CuSiO3 [C2/c, #15], Cu hopping between interstitial positions, ion charge: 2, path: the easiest | ML-HSE06 on a learned potential's paths | Em: 0.8 eV
IrB26N27 [Cm, #8], N monovacancy (VN), under the most favorable growth conditions for the defect | ML-r2SCAN with HSE06 band edges (remark: further charges may be stable) | formation energy (EF = Eg/2): 4.2 eV
W3Fe2Mn [P6_3/m, #176] | ML-r2SCAN | plasma energy ħω_p: 2.5 eV
Ca2Pr2HfGa2GeO12 [Pc], (010) surface | ML-r2SCAN (remark: 4f levels left out) | valence band maximum below the vacuum level: 6.3 eV